Learned estimates of DFT results for possibly hypothetical materials

1. amorphous Fe58P17Si15Ir10: ML-r2SCAN (remark: a learned potential made the glass) energy of formation from the elements -0.18 eV atom⁻¹